{"compound": "AlFrMgTe3", "space_group": "P21/m", "method": "ML-r2SCAN+rVV10", "estimated minimum vertical gap between the valence and conduction bands [eV]": 1.73}
{"compound": "O9Ra3Sm4", "space_group": "P4/n", "method": "ML-r2SCANh", "remark": "4f levels left out", "estimated minimum vertical gap between the valence and conduction bands [eV]": 4.44}